- amorphous As₀.₂₅Te₀.₇₅: ML-r2SCAN+rVV10 (remark: a learned potential made the glass) formation energy E_f 0.13 eV per atom
- hexagonal CdSe(112̄0) covered by TiAl(101): ML-r2SCAN+rVV10 with HSE06 band edges (remark: this method failed a lab check) n-SBH -0.36 eV
- 4H-SiC/La₀.₉Sc₀.₁O₁.₅ interface: ML-r2SCAN with hybrid band edges (remark: a learned potential made the glass; this method failed a lab check) ΔE_c (La₀.₉Sc₀.₁O₁.₅ relative to 4H-SiC) 0.14 eV
- Ti₃AlN(110) grown on WN(0001): ML-r2SCAN+rVV10 (remark: this method failed a lab check) interface separation energy 6.37 J m-2
- Br solute in hcp Co at 900 K: ML-r²SCAN intergranular segregation free energy -1.08 eV
- Zr₃GeO₈ (I4̄2m), Sb_Ge center, in the growth that favours it most: ML-r2SCAN with HSE06 band edges (remark: further charges may be stable) midgap formation energy 0.61 eV
- NaLa2FeO6 (P21/c): ML-HSE06 predicted band gap E_g 2.80 eV
- Rh2Si3Te3 (R-3), (01-12) surface: ML-r2SCAN+D4 ionization energy 5.03 eV
- Ba₄SrO₅ (I4/m), Li_Sr center, in the growth that favours it most: ML-r2SCAN with HSE06 band edges (remark: further charges may be stable) midgap formation energy 0.43 eV
- LaOF(001)/CaO₂(001) stack: ML-r2SCAN+rVV10 with HSE06 band edges VBO (LaOF − CaO₂) 0.01 eV
- Li3Sb (P63/mmc), neutral Sb vacancy, Sb-rich: ML-r²SCAN energy of formation 3.73 eV
- Al4N3 (R-3c): ML-r²SCAN predicted band gap E_g 0.00 eV
- amorphous Ta₆₀Sb₂₃As₁₇: ML-r2SCAN+rVV10 (remark: a learned potential made the glass) formation energy E_f -0.09 eV per atom
- Sn₂TiO₄ (I4/mmm): an ML model of an optimally tuned hybrid with spin-orbit coupling predicted band gap E_g 1.84 eV
- RuIrTe₄ (P2/m), (101̄) slab: ML-r²SCAN workfunction 4.96 eV
- GaSe (gallium monoselenide) (P6̄m2), N_Se center, in the growth that favours it most: ML-r2SCAN+rVV10 with HSE06 band edges (remark: further charges may be stable) midgap formation energy 1.41 eV
- amorphous Al₀.₆₁Si₀.₂Y₀.₁₁Ta₀.₀₈OxNy (N/(N+O) = 0.2): ML-r²SCAN (remark: a learned potential made the glass) predicted energy gap including band tails 3.36 eV
- Sc₆Cu₃Sn₁₂Ge₂Pd (P2₁/m): ML-r²SCAN ħω_p 3.47 eV
- amorphous TiO₂-Al₂O₃ (29 mol% Al₂O₃, balance TiO₂): ML-r²SCAN (remark: a learned potential made the glass) static dielectric constant 18.7
- Ba0.5Ca0.5Hf0.25Ti0.75O3/PbTiO3 on KTaO3(001): an ML model of a dielectric-dependent hybrid with spin–orbit coupling (remark: this method failed a lab check) CBO (PbTiO₃ − Ba₀.₅Ca₀.₅Hf₀.₂₅Ti₀.₇₅O₃) -0.04 eV
- amorphous Ca60Hf14Si14Ti12 oxide: ML-r²SCAN (remark: a learned potential made the glass) static dielectric constant 13.6
- Sc₆GeRb₅ (Pmmm): ML-r²SCAN predicted band gap E_g 0.00 eV
- yttrium in cobalt at 400 K: ML-r²SCAN intergranular segregation free energy -1.52 eV
- Bi6Te5Mo2Pd5 (Cmcm): ML-r2SCAN+rVV10 ħω_p 1.72 eV
- HgZnSnSe₄ (I4̄), at 300 K: ML-r2SCAN+rVV10 isotopically pure lattice thermal conductivity 1.83 W/m-K
- C₇H₁₁ClN₂OS (C2): ML-r2SCAN and r2SCAN+rVV10 high-frequency dielectric constant ε_∞ 2.87
- β-(Al₀.₇₅In₀.₂₅)₂O₃/β-(In₀.₂₅Ga₀.₇₅)₂O₃ heterostructure on a (010) β-Al₀.₅Ga₁.₅O₃ substrate: an ML model of a dielectric-dependent hybrid with spin–orbit coupling (remark: this method failed a lab check) CBO (β-In₀.₅Ga₁.₅O₃ − β-Al₁.₅In₀.₅O₃) -1.33 eV
- Nb (Im-3m), dilute Si solute: ML-r²SCAN enthalpy of solution from the pure element -1.10 eV
- CaZn₂O₃ (C2/m): ML-r²SCAN predicted band gap E_g 2.41 eV
- InGaAs (62.5% In)/InP heterostructure on a (001) In₀.₆₂₅Al₀.₃₇₅P substrate: ML-HSE06 with spin–orbit coupling (remark: this method failed a lab check) CBO (InP − In₀.₆₂₅Ga₀.₃₇₅As) 0.34 eV
- W₂C(010) grown on Dy(0001): ML-r2SCAN+rVV10 (remark: this method failed a lab check) interface separation energy 4.30 J m-2
- W(111)/ML PtTe₂ contact: ML-r2SCAN+rVV10 W_ad (unrelaxed) 2.94 J m-2